Calculated results with some random noise added

## HfZrO4 in Pc, nearest-neighbour configuration of substitutional W on the Hf site and a vacancy left by a missing O atom, an ordered alloy
approximate HSE06 results
remark: some electrons of W_Hf–v_O(-3) may be the host's own; some electrons of W_Hf–v_O(-4) may be the host's own
transition level above valence band (-3/-4): 4.61 eV

## monoclinic HfO2, Al on Hf's site next to Sr on Hf's site
approximate HSE06 results
remark: the host may rearrange around Al_Hf–Sr_Hf(0); the host may rearrange around Al_Hf–Sr_Hf(-1)
thermodynamic charge transition level (0/-1) from the valence band: -0.17 eV

## zinc-blende GaAs, Zn on the Ga sublattice paired with a vacancy on the As sublattice at nearest-neighbour distance
approximate HSE06 results
remark: the host may rearrange around Zn_Ga–v_As(-2)
thermodynamic charge transition level (0/-2) from the valence band: 1.73 eV

## wurtzite AlN, Mg_Al-V_N pair
approximate HSE06 results
ε(0/-1) referenced to the valence band edge: 4.73 eV